ML-HSE06 hybrid DFT predicts that Ba1 O3 Sn2 (space group #12) has an estimated E<sub>gap</sub> of 1.61 eV.
ML-r²SCAN+rVV10 predicts that the (100) surface of Cu3AuI4 (space group P-43m) has a surface formation energy of 0.23 J/m2.